Bi in Ru at 400 K by ML-r2SCAN → free energy of segregation to grain boundaries -1.08 eV
glassy Si23.3Al16.7Ti4O8.4N47.6 by ML-r2SCAN+rVV10 (remark: a learned potential made the glass) → formation energy -1.52 eV/atom
LaNiPt4 [Cmmm, No. 65] by ML-r2SCAN → shear modulus 75 GPa
SiGe (28.125% Ge)/Si on a (110) Si0.5Ge0.5 substrate by ML-HSE06 + SOC (remark: this method failed a lab check) → hole barrier from the first layer into the second 0.15 eV